Estimated by a model fitted to DFT

* diamond-cubic C, As interstitial migration, 1+ charge state: ML-predicted HSE06 migration barrier 4.52 eV
* monoclinic HfO2, P_O–Cu_i: surrogate HSE06 binding energy Eb (energy cost of separating the pair) for P_O^-1 + Cu_i^+2 ⇌ (P_O-Cu_i)^+1 1.31 eV
* wurtzite AlN in P63mc, Be on Al's site next to In on Al's site: ML-estimated HSE06 binding energy Eb (energy cost of separating the pair) for neutral defects 0.09 eV
* low quartz (SiO2), Ca_Si–F_i: surrogate HSE06 (remark: shallow levels aren't counted) E(+2/+1) - E_VBM 0.27 eV
* rutile TiO2, P_O–H_i: ML-HSE06 binding energy Eb (energy cost of separating the pair) for P_O^-1 + H_i^+1 ⇌ (P_O-H_i)^0 0.38 eV
* monoclinic ZrO2 in P2_1/c, S_O–Si_Zr: estimated HSE06 binding energy Eb (energy cost of separating the pair) for EF = Ev + Eg/2 1.62 eV
* BN in F-43m, Sb_B–V_N: ML-estimated HSE06 binding energy Eb (energy cost of separating the pair) for n-type limit, EF = Ec 6.5 eV
* molybdenite (MoS2) in P6_3/mmc, Hf_Mo–K_Mo: ML-estimated HSE06 binding energy Eb (energy cost of separating the pair) for Hf_Mo^-1 + K_Mo^-1 ⇌ (Hf_Mo-K_Mo)^-2 0.67 eV
* alpha-Al2O3 in R-3c, Nb on Al's site next to a vacancy of Al: ML-estimated HSE06 binding energy Eb (energy cost of separating the pair) for neutral defects 8.09 eV
* ordered Hf0.5Zr0.5O2 in Pc, B_Hf–Cu_i, ordered alloy: ML-predicted HSE06 binding energy Eb (energy cost of separating the pair) for neutral defects 5.28 eV
* monoclinic Ga2O3, F_i–N_i: surrogate HSE06 (remark: shallow levels aren't counted) E_CBM - E(+2/+1) 3.51 eV
* BAs in F-43m, Be migration by the vacancy mechanism, zinc-blende, on B's site, paired with a vacancy of B, charge 0: ML-estimated r2SCAN migration barrier 3.54 eV
* SrTiO3 in I4/mcm, Ni migration by the interstitial mechanism, tetragonal, charge 0: estimated r2SCAN migration barrier 1.22 eV
* cubic Y2O3 in Ia-3, Ga on Y's site next to a vacancy of Y: ML-HSE06 binding energy Eb (energy cost of separating the pair) for Ga_Y^0 + V_Y^-3 ⇌ (Ga_Y-V_Y)^-3 0.42 eV
* 4H-SiC, S_C–Zn_C: ML-estimated HSE06 (remark: shallow levels aren't counted) E(+1/0) - E_VBM 1.03 eV
* GaP, Y_Ga–Ga_i: estimated HSE06 (remark: shallow levels aren't counted) E(+3/+1) - E_VBM 0.74 eV